Surrogate-model predictions

## Mo2C(010) (Pbcn) on top of PdCu3(111) (Pm-3m)
ML-estimated r2SCAN+rVV10 results
ideal work of separation: 3.79 J/m2

## interface between Al3Sc(111) and SiO2(110) (rutile structure)
ML-estimated r2SCAN+rVV10 results
remark: this method failed a lab check: a work of adhesion's change between two substrates
ideal work of separation: 1.25 J/m2